Machine-learning estimates, not calculations

HfO2 (Pca21), Te on O moving with a neighbouring V_O with charge +2, polar orthorhombic | ML-predicted HSE06 | migration energy 2.29 eV
Hf0.5Zr0.5O2 in hafnia's polar orthorhombic form, with Hf and Zr in alternate (001) planes, As in interstitial configuration carrying total charge +3 | estimated r2SCAN | energy barrier for diffusion (excluding formation) 1.97 eV
SiO2, P_i carrying total charge +5, α-quartz | ML-estimated HSE06 | energy barrier for diffusion (excluding formation) 1.78 eV
HfSiO4, As on O moving with a neighbouring V_O carrying total charge -1, zircon-type | ML-predicted r2SCAN | long-range migration barrier 4 eV
SiGe, ordered as zinc blende (the real alloy is random), interstitial Pd with charge +1 | ML-predicted HSE06 | activation energy for migration 0.34 eV
Si2N2O (Cmc21), interstitial Ti in the +3 charge state, orthorhombic | ML-r2SCAN | activation energy for migration 0.98 eV
ZrO2 (P42/nmc), ruthenium migration by the interstitial mechanism, tetragonal, charge +3 | surrogate HSE06 | rate-limiting migration barrier 2.59 eV
Ge (Fd-3m), Hf(i) with charge +1, diamond-cubic | ML-r2SCAN | rate-limiting migration barrier 1.81 eV
Nb (Im-3m), Fe(Nb) diffusing via V(Nb), bcc | ML-predicted r2SCAN | activation energy for migration 1.16 eV
TaC, substitutional Nb on the C sublattice diffusing with a C vacancy, rock-salt | estimated r2SCAN | migration energy 4.23 eV
Si (Fd-3m), vacancy-mediated Hf_Si (V_Si partner) in the 0 charge state, diamond-cubic | ML-estimated r2SCAN | hopping barrier for long-range diffusion 2.5 eV
LaAlO3 (R-3c), interstitial N [-1], rhombohedral | surrogate r2SCAN | diffusion barrier 1.38 eV
SiC (P63mc), As_C–V_C pair carrying total charge +2, 4H | surrogate HSE06 | activation energy for migration 5.34 eV
MoS2 (P63/mmc), P_i [+3], bulk 2H | ML-r2SCAN | energy barrier for diffusion (excluding formation) 1.32 eV
C, mobile interstitial Ga in charge state +3, diamond-cubic | ML-predicted HSE06 | migration energy 2.46 eV
ZnO (P63mc), 0 state of Zr_Zn bound to a nearest-neighbour Zn vacancy, wurtzite | ML-predicted r2SCAN | rate-limiting migration barrier 1.44 eV
zinc-blende ZnSe, S_Se–V_Se complex in the +1 charge state | ML-predicted r2SCAN | hopping barrier for long-range diffusion 1.89 eV
ZrSiO4, Pt_int(0), zircon-type | ML-predicted HSE06 | energy barrier for diffusion (excluding formation) 0.59 eV
rutile SnO2, Ga atom at an interstitial site in charge state +1 | ML-predicted r2SCAN | kinetic barrier to long-range diffusion 0.6 eV
zinc-blende ZnS, Se on interstitial sites [0] | surrogate HSE06 | migration enthalpy 0.87 eV
GaN (P63mc), I on the N site paired with a N vacancy in the +1 charge state, wurtzite | ML-r2SCAN | diffusion barrier 4.53 eV
CaF2 (Fm-3m), 0 state of interstitially diffusing Pd, fluorite-type | ML-estimated r2SCAN | hopping barrier for long-range diffusion 0.82 eV
Al2O3 (C2/m), Sb migration by the interstitial mechanism, θ-phase, charge +1 | ML-estimated r2SCAN | energy barrier for diffusion (excluding formation) 0.49 eV
rutile TiO2, Fe substituting Ti and migrating via a Ti vacancy with charge -4 | ML-estimated r2SCAN | migration barrier 1.73 eV